A fitted model's guesses for possibly hypothetical materials:

[ML-DFT (r2SCAN)] CaCdBeSO₄F₄ (P2₁): effective mass (holes) = 9.8 mₑ